Calculated results with some random noise added

C on O's site next to Zr on Si's site in low quartz (SiO2) was studied in approximate HSE06 (remark: C_O–Zr_Si(+3) has rearranged away from the named sites; C_O–Zr_Si(+3) may not be converged), where its binding energy for C_O(+2) + Zr_Si(0) + h⁺ → C_O–Zr_Si(+3) equals 2.41 eV.
A nearest-neighbor pair of Ti in place of one Hf atom and an In atom occupying a Hf site in monoclinic HfO2 was studied in approximate HSE06, where its -2/-3 level below the conduction band minimum equals 0.86 eV.
The Be_Si-Ge_Si complex in 4H-SiC in P63mc was studied in approximate HSE06, where its complex binding energy, Be_Si(0) + Ge_Si(0) → Be_Si–Ge_Si(0) equals 0.51 eV.
A single C interstitial immediately neighbouring substitutional Bi on the Si site in diamond cubic Si in Fd-3m was studied in approximate HSE06 (remark: at or just beyond a band edge in HSE06), where its transition level above valence band (+2/+1) equals -0.16 eV.
Within approximate HSE06, the Zn_Al-Zn_Al pair in sapphire (Al2O3) is found to have a complex binding energy for total charge +2 of -0.06 eV.
Within approximate HSE06, O at an interstitial site and a single O interstitial side by side in monoclinic ZrO2 (remark: O_i–O_i(0) is lower with its parts further apart) is found to have a charge transition level (0/-2) below the conduction band minimum of 2.5 eV.